Surrogate-model predictions

Crystal & Method & Work of separation [J/m²] \\
\hline
cubic TmAu(110)/tantalum nitride (10-11) [P-62m] & estimated r2SCAN+rVV10 & 2.8 \\